# Neural-network predictions for possibly hypothetical materials (not simulated directly)

At the ML-hybrid DFT (HSE06) level, gadolinium beryllium oxide (Gd4Be3O9) (No. 199) shows a predicted electronic band gap of 5.67 eV.
According to ML-G0W0 with spin-orbit coupling, Ba8Mg6Zn3Sb4O10F2 (I4/mmm) has a predicted electronic band gap of 1.35 eV.
At the ML-hybrid DFT (HSE06) level, Na4P2O7 (No. 12) shows a predicted electronic band gap of 6.42 eV.
According to ML-hybrid DFT (HSE06), Sr3ZnSb2O9 (No. 12) has a predicted electronic band gap of 2.97 eV.
According to ML-hybrid DFT (HSE06), C12H11N2O8V (P21/m) has a predicted electronic band gap of 3.43 eV.
At the ML-hybrid DFT (HSE06) level, Ca4ScAsS4 (No. 8) shows a predicted electronic band gap of 1.14 eV.
At the ML-hybrid DFT (HSE06) level, Rb3V(O2)4 (No. 121) shows a predicted electronic band gap of 4.20 eV.
According to ML-hybrid DFT (HSE06), nitrosyl hexafluorophosphate (No. 146) has a predicted electronic band gap of 4.36 eV.
According to ML-hybrid DFT (HSE06), K3CuIn4S8 (P21) has a predicted electronic band gap of 2.42 eV.
At the ML-hybrid DFT (HSE06) level, SrBiO2Br (No. 63) shows a predicted electronic band gap of 4.30 eV.
At the ML-hybrid DFT (HSE06) level, CsMnBeF6 (C2) shows a predicted electronic band gap of 3.69 eV.
At the ML-GW (G₀W₀@r2SCAN) level, calcium lanthanum sulphide (No. 122) shows a predicted electronic band gap of 3.65 eV.